Estimates, from a fitted model

compound | ML-estimated volume per atom [Å³]
Ce$_{2.4}$Y$_{3.6}$IrO$_{12}$ 13.27
RbMgVP$_{6}$ 21.7
Ti$_{0.05}$Bi$_{1.95}$Pt$_{3}$S$_{2}$ 21.1
HgH$_{4}$C$_{3}$SIN$_{3}$ 15.45
Sr$_{3}$W$_{2}$Ta$_{6}$ 23.1
Zr$_{0.9608}$Lu$_{0.0392}$O$_{1.9804}$ 11.46
PH3MnC2O3 11.40
MgCr$_{2}$Ge$_{2}$ 15.79
Ca3Co2Bi3S6F9 17.53
LaOsO4 13.09
NaYbRe$_{4}$H$_{8}$O$_{20}$ 12.72
SrScFe2SbP2 19.20
Zn$_{2}$InAgS$_{4}$ 21.9
K2H2SeO5 14.63
PtPdRh (space group Pnma, No. 62) 14.49
SrWHgO$_{5}$ 14.27
KLiH2N2O7 11.49
La$_{0.2}$Nd$_{0.8}$B$_{6}$ 10.13
Rb$_{5}$S$_{5}$Cl 33.4
K$_{2}$SbO$_{2}$Cl$_{4}$·2H$_{2}$O 17.36
NiPb$_{3}$ 23.9
Ca$_{4}$Zr$_{3}$MnF$_{24}$ 16.82
Tb$_{3}$Sb$_{2}$Al$_{7}$ 20.8
Mg$_{0.89}$Zn$_{0.11}$WO$_{4}$ 10.98